Estimates, from a fitted model

Each compound, then its ML-estimated band gap [electron volts]
SrIn6Se4S6 | 1.95
Li<sub>3</sub>SCl | 5.16
Ga<sub>4</sub>AlTe<sub>3</sub> | 1.40
Cs<sub>3</sub>Sb<sub>1.62</sub>Bi<sub>0.38</sub>Cl<sub>9</sub> | 2.84
Fe<sub>3</sub>ScO<sub>6</sub> | 1.94
Cd<sub>0.86</sub>Zn<sub>0.14</sub>Te | 1.61
Mg<sub>1.5</sub>Cd<sub>4.5</sub>AsClO<sub>5</sub> | 2.27
Mg3B50N0.1C7.9 | 2.61
BaNaS<sub>3</sub> | 2.53
BaBiBSe4 | 1.70
KAl1.08Te0.92O6 | 3.97
AgGaGe<sub>2</sub>S<sub>0.12</sub>Se<sub>5.88</sub> | 2.17
SrAg2Ge0.52Sn0.48Se4 | 1.38
InGeAsS | 1.09
Nd<sub>3</sub>B(SO)<sub>3</sub> | 2.55
KCd<sub>4</sub>Al<sub>5</sub>Se<sub>12</sub> | 2.62
MgAl<sub>4</sub>CuO<sub>8</sub> (Fd-3m, No. 227) | 3.10
Al<sub>0.25</sub>B<sub>0.75</sub>As | 1.78
Ba<sub>0.8</sub>Zn<sub>1.2</sub>GdInTe<sub>5</sub> (Cmc2<sub>1</sub>, No. 36) | 1.25
SrPO<sub>3</sub>F (strontium monofluorophosphate) (P2<sub>1</sub>/c, No. 14) | 7.60
CsPb2I5 | 2.60
Ba3Bi6PbO13 | 2.65
Ca<sub>6</sub>Si<sub>4</sub>As<sub>2</sub>O<sub>19</sub> | 5.63
TbOI | 4.45